Surrogate-model predictions

[estimated r²SCAN] ZrN (zirconium(III) nitride) in Fm-3m, diffusion of the Pt_N-Vac_N complex, rock-salt: migration barrier = 3.74 eV
[ML-estimated HSE06] HfZrO4 in Pc, Sb on Hf's site next to Si on Hf's site, an ordered alloy (remark: shallow levels aren't counted): charge-state transition level (+1/+2) under the CBM = 4.8 eV
[ML-HSE06] alpha-aluminum(III) oxide in R-3c, (Mn_i–Ge_Al) defect complex: pair binding energy (positive = bound) for Ge_Al^{-1} + Mn_i^{0} → (Ge_Al–Mn_i)^{-1} = 1.03 eV
[ML-HSE06] Si (elemental silicon), (Na_i–Ag_Si) defect complex: pair binding energy (positive = bound) for n-type limit, EF = Ec = 1.14 eV
[ML-HSE06] bixbyite diindium trioxide, (Mo_In–Al_In) defect complex: pair binding energy (positive = bound) for Al_In^{0} + Mo_In^{+3} → (Al_In–Mo_In)^{+3} = 0.2 eV
[surrogate HSE06] 4H-carborundum in P63mc, (Pd_Si–As_Si) defect complex: pair binding energy (positive = bound) for As_Si^{+1} + Pd_Si^{-2} → (As_Si–Pd_Si)^{-1} = 0.82 eV
[ML-r²SCAN] LaAlO3 (lanthanum aluminium oxide) in R-3c, As diffusing interstitially, rhombohedral, q=+5: migration barrier = 2.79 eV
[surrogate HSE06] baddeleyite-type hafnium(IV) oxide, (Li_i–F_i) defect complex: pair binding energy (positive = bound) for F_i^{0} + Li_i^{+1} → (F_i–Li_i)^{+1} = 0.45 eV
[ML-estimated HSE06] quartz (silicon(IV) oxide) in P3221, (Zr_Si–Br_O) defect complex: pair binding energy (positive = bound) for Br_O^{+1} + Zr_Si^{0} + h⁺ → (Br_O–Zr_Si)^{+2} = 1.04 eV
[estimated HSE06] wurtzite AlN in P63mc, As on N's site next to Si on Al's site (remark: shallow levels aren't counted): charge-state transition level (+1/+2) referenced to the VBM = 0.59 eV
[ML-HSE06] wurtzite GaN in P63mc, Cl on N's site next to Sr on Ga's site: pair binding energy (positive = bound) for Cl_N^{+2} + Sr_Ga^{-1} → (Cl_N–Sr_Ga)^{+1} = 1.25 eV
[ML-estimated HSE06] hexagonal germanium(IV) oxide, (Nb_Ge–C_Ge) defect complex (remark: shallow levels aren't counted): charge-state transition level (+1/+2) referenced to the VBM = 0.16 eV
[estimated HSE06] beta-Ga2O3 in C2/m, P on O's site next to Y on Ga's site: pair binding energy (positive = bound) for neutral defects = -0.31 eV
[ML-estimated HSE06] monoclinic zirconium(IV) oxide, (Sn_Zr–As_O) defect complex: pair binding energy (positive = bound) for As_O^{+5} + Sn_Zr^{0} → (As_O–Sn_Zr)^{+5} = 0.67 eV
[surrogate HSE06] tetragonal tin(II) oxide, (Fe_i–Y_Sn) defect complex (remark: shallow levels aren't counted): charge-state transition level (+2/+3) referenced to the VBM = 0.26 eV
[ML-estimated HSE06] beta-trisilicon tetranitride in P63/m, (Te_N–Cd_Si) defect complex (remark: shallow levels aren't counted): charge-state transition level (0/+1) referenced to the VBM = 1.24 eV
[ML-estimated HSE06] cubic diamond (carbon), (F_C–As_C) defect complex (remark: shallow levels aren't counted): charge-state transition level (-2/-1) referenced to the VBM = 5.05 eV
[ML-estimated HSE06] rutile tin(IV) oxide, (Si_Sn–C_O) defect complex: pair binding energy (positive = bound) for C_O^{+4} + Si_Sn^{0} → (C_O–Si_Sn)^{+4} = 1.99 eV
[ML-predicted HSE06] bromellite (beryllium monoxide), (Li_i–K_i) defect complex: pair binding energy (positive = bound) for K_i^{+1} + Li_i^{-1} → (K_i–Li_i)^{0} = 1.82 eV
[ML-estimated HSE06] cubic scandium sesquioxide in Ia-3, (Be_i–W_Sc) defect complex: pair binding energy (positive = bound) for W_Sc^{+1} + Be_i^{+2} → (W_Sc–Be_i)^{+3} = -0.16 eV
[ML-estimated HSE06] zinc-blende SiGe in F-43m, (Zr_Ge–P_Si) defect complex, an ordered alloy: pair binding energy (positive = bound) for P_Si^{+1} + Zr_Ge^{0} → (P_Si–Zr_Ge)^{+1} = 0.39 eV
[estimated HSE06] sinoite (disilicon dinitride oxide), (Li_i–F_i) defect complex (remark: shallow levels aren't counted): charge-state transition level (-2/0) referenced to the VBM = 5.27 eV
[ML-r²SCAN] ZnSe (zinc monoselenide), Cr diffusing interstitially, q=+1: migration barrier = 0.5 eV
[estimated r²SCAN] HfSiO4 (hafnium(IV) silicate) in I41/amd, diffusion of the As_O-Vac_O complex, zircon-type, q=+1: migration barrier = 2.96 eV
[ML-predicted HSE06] cubic boron monoarsenide, (Li_B–As_B) defect complex (remark: shallow levels aren't counted): charge-state transition level (-1/0) referenced to the VBM = 1.68 eV
[ML-estimated HSE06] 2H-MoS2 in P63/mmc, Fe on Mo's site next to Mo on S's site: pair binding energy (positive = bound) for neutral defects = 0.17 eV
[surrogate r²SCAN] Au (gold), diffusion of the Cu_Au-Vac_Au complex: migration barrier = 0.6 eV
[surrogate HSE06] CdTe (cadmium(II) telluride), (Te_i–Li_i) defect complex: pair binding energy (positive = bound) for n-type limit, EF = Ec = 0.25 eV
[estimated HSE06] zinc-blende ZnS in F-43m, B on Zn's site next to Te on S's site: pair binding energy (positive = bound) for B_Zn^{+1} + Te_S^{0} → (B_Zn–Te_S)^{+1} = 0.54 eV
[estimated HSE06] MgO (magnesium monoxide), (K_Mg–As_O) defect complex (remark: shallow levels aren't counted): charge-state transition level (-2/-1) referenced to the VBM = 3.72 eV
[surrogate r²SCAN] GaSb (gallium(III) antimonide), Pt diffusing interstitially, q=+2: migration barrier = 0.77 eV
[estimated HSE06] InGaZnO4 (indium gallium zinc oxide) in P2/m, Ti diffusing interstitially, ordered crystalline, q=+2: migration barrier = 1.13 eV